Surrogate-model predictions for possibly hypothetical materials.

Task: estimate the ML-r2SCAN+rVV10 result for Bi$_{0.83}$Nb$_{0.17}$O$_x$ glass (remark: a learned potential made the glass).
Answer: density 7.84 g/cm³

Task: estimate the ML-r2SCAN+rVV10 result for amorphous Ta41Y33Hf16Zr10 oxide (remark: a learned potential made the glass).
Answer: density 7.27 g/cm³

Task: estimate the ML-r2SCAN+rVV10 result for Mg$_{0.57}$Hf$_{0.43}$O$_{1.43}$ glass (remark: a learned potential made the glass).
Answer: density 6.53 g/cm³

Task: estimate the ML-r2SCAN result for Zr$_{0.64}$Fe$_{0.36}$ glass (remark: a learned potential made the glass).
Answer: density 6.90 g/cm³

Task: estimate the ML-r2SCAN+rVV10 result for Zr$_{0.54}$Hf$_{0.24}$Ti$_{0.22}$O$_x$ glass (remark: a learned potential made the glass).
Answer: density 6.19 g/cm³

Q: What does ML-r2SCAN give for amorphous La67Ni17Cu16 (remark: a learned potential made the glass)?
A: The density is 6.60 g/cm³.

Q: What does ML-r2SCAN+rVV10 give for aluminum silicon oxynitride glass (Al$_{0.77}$Si$_{0.23}$O$_{0.386}$N$_{0.82}$) (remark: a learned potential made the glass)?
A: The density is 3.10 g/cm³.

Q: What does ML-r2SCAN+rVV10 give for Te$_{0.63}$Ge$_{0.24}$Ag$_{0.13}$ glass (remark: a learned potential made the glass)?
A: The density is 6.02 g/cm³.

Task: estimate the ML-r2SCAN+rVV10 result for hafnium aluminum oxynitride glass (Hf$_{0.72}$Al$_{0.28}$O$_{0.78}$N$_{0.72}$) (remark: a learned potential made the glass).
Answer: density 8.58 g/cm³

Q: What does ML-r2SCAN+rVV10 give for Se$_{0.61}$Te$_{0.31}$Ge$_{0.08}$ glass (remark: a learned potential made the glass)?
A: The density is 4.79 g/cm³.

Task: estimate the ML-r2SCAN+rVV10 result for silicon yttrium zirconium oxynitride glass (Si$_{0.59}$Y$_{0.23}$Zr$_{0.18}$O$_{1.515}$N$_{0.247}$) (remark: a learned potential made the glass).
Answer: density 3.72 g/cm³

Q: What does ML-r2SCAN+rVV10 give for Hf$_{0.65}$La$_{0.23}$Si$_{0.12}$O$_{1.89}$ glass (remark: a learned potential made the glass)?
A: The density is 7.84 g/cm³.